{"formula": "Rb2Mg2NiTeO7", "sg": "P21", "xc": "ML-r²SCAN", "energy separation to the next valence band of the same spin [eV]": 0.01}
{"formula": "LiTlRuI6", "sg": "P-31c", "xc": "ML-r²SCAN+rVV10", "energy separation to the next valence band of the same spin [eV]": 0.01}
{"formula": "K2CuV(PO4)2(OH)2", "sg": "P-1", "xc": "ML-r²SCAN+U", "energy separation to the next valence band of the same spin [eV]": 0.08}
{"formula": "NiGe(BO3)2", "sg": "R-3", "xc": "ML-r²SCAN+U", "energy separation to the next valence band of the same spin [eV]": 0.03}
{"formula": "PbPuMn2O8", "sg": "C2/m", "xc": "ML-r²SCAN", "energy separation to the next valence band of the same spin [eV]": 0.27}
{"formula": "CuC10Rh4H4S4Cl2", "sg": "P-1", "xc": "ML-r²SCAN+rVV10", "energy separation to the next valence band of the same spin [eV]": 0.08}
{"formula": "Fe3Ca2Sb(AsO4)6", "sg": "R3", "xc": "ML-r²SCAN+U", "energy separation to the next valence band of the same spin [eV]": 0.02}
{"formula": "MnSn2Os2PbO12", "sg": "P-1", "xc": "ML-r²SCAN+U", "energy separation to the next valence band of the same spin [eV]": 0.12}
{"formula": "ScUO4", "sg": "R-3m", "xc": "ML-r²SCAN", "energy separation to the next valence band of the same spin [eV]": 1.71}
{"formula": "mullite-type BiMn2O5", "xc": "ML-r²SCAN+U", "energy separation to the next valence band of the same spin [eV]": 0.03}
{"formula": "V5W3O20", "sg": "P-1", "xc": "ML-r²SCAN+U", "energy separation to the next valence band of the same spin [eV]": 0.02}
{"formula": "ScCr2O5F", "sg": "Pc", "xc": "ML-r²SCAN+U", "energy separation to the next valence band of the same spin [eV]": 0.01}